Surrogate-model predictions

[ML-estimated hybrid DFT (HSE06)] diamond cubic Si [Fd-3m], Br on Si's site next to interstitial N: pairing energy for EF at midgap (positive means attraction) = 1.89 eV
[ML-predicted hybrid DFT (HSE06)] SiC [F-43m], Ru migration by the interstitial mechanism, 3C, charge +3: migration barrier = 2.99 eV